orthorhombic Sc$_6$Al$_3$Tl$_2$Bi$_9$S$_{30}$ (No. 62) by ML-DD-r2SCANH -> estimated electronic band gap 1.86 eV
tetragonal Rh$_3$Ga$_2$Al (No. 123), neutral Rh monovacancy, Rh-rich by ML-r²SCAN -> ΔE$_f$ 1.33 eV
Sn(100)/single-layer WSSe (S side down) by ML-r2SCAN+rVV10 -> unrelaxed W$_{sep}$ 0.39 J/m^2
monoclinic RaPd$_2$S$_3$ (No. 11), (101) face by ML-r2SCAN+rVV10 -> surface energy γ 0.74 J/m^2